# ML estimates for known or invented materials (not calculations)

Calculations on the (Li_C + C_Li) defect complex in Na$_3$Li(C$_2$O$_4$)$_2$ (#1) (charge: 0) with ML-r²SCAN yield a defect formation energy E$_{form}$ of a closely spaced antisite pair of 2.15 eV.

With ML-HSE, we obtain for Li$_3$Ce$_2$AcS$_6$ (#42) a predicted band gap E$_g$ of 2.64 eV.

Calculations on B$_6$P (#151) with ML-r²SCAN yield an average linear thermal expansion coefficient at 300 K of 2.6 ppm/°C.

With ML-r2SCAN+rVV10, we obtain for Pt$_3$Sn(111) on baddeleyite-type HfO$_2$(111) (remark: this method failed a lab check) a W$_{sep}$ of 1.00 J/m2.

Calculations on a (221)-oriented Zr$_2$HfGe$_2$ surface (#127) with ML-r²SCAN yield a WF of 3.90 eV.

Calculations on a-(Al$_2$O$_3$)$_{0.388}$(SrO)$_{0.561}$(P$_2$O$_5$)$_{0.05}$ with ML-r2SCAN+rVV10 (remark: a learned potential made the glass) yield a density of 3.58 g/cm^3.

With ML-r²SCAN, we obtain for DyFe2B6 (Immm) an average linear thermal expansion coefficient at 300 K of 6.6 ppm/°C.

Calculations on a (201)-oriented Sr$_3$Pt$_2$Sb$_3$ surface (#63) with an ML model of the study of adsorption in HSE06 (starting from r2SCAN's structures) yield a hybrid-DFT (HSE06) adsorption energy for *S of -1.31 eV.

Calculations on Sr$_6$P$_3$Br$_2$Cl (#164) with ML-r2SCAN+rVV10 yield a predicted band gap E$_g$ of 1.83 eV.

With an ML model of the study of adsorption in HSE06 (starting from r2SCAN's structures), we obtain for the (210) surface of Ag2HgSnSe4 (I-4) a hybrid-DFT (HSE06) adsorption energy for *Cl of 0.15 eV.

Calculations on Ba$_2$CeZr$_3$V$_3$Ge$_8$ (#7) with ML-r²SCAN yield a G-modulus of 50 GPa.

With ML-r2SCAN+rVV10, we obtain for a (10$\bar{1}$)-oriented GeSnTe$_3$ surface (#15) an E$_{vac}$ − E$_{VBM}$ of 4.95 eV.